Note: every value here is a machine-learned estimate of the named method's result; none was calculated or measured. Some random noise has been added.

For the binding energy of Na at an interstitial site in the first coordination shell of substitutional F on the O site in HfO2 (Pca21) (remark: all defects neutral), surrogate HSE06 yields 0.5 eV.
For the Mo(110)/Hf-ended SrHfO3(101) (orthorhombic perovskite structure) stack with C at a dose of 3.0e14 cm^-2 between the layers (remark: not checked against measurements), the surrogate r2SCAN relaxed separation work (lower of the values for leaving the impurity on the film or on the substrate) is 1.05 J/m².
In the surrogate HSE06 description of the nearest-neighbour configuration of a single Ru interstitial and P substituting for O in hexagonal La2O3, the complex binding energy (sum of the two neutral formation energies minus that of the neutral pair) is about 3.25 eV.
For the nearest-neighbour pair of an extra Au atom between lattice sites and the Cr interstitial in wurtzite BeO, the neutral complex binding energy at the surrogate HSE06 level of theory is 2.9 eV.
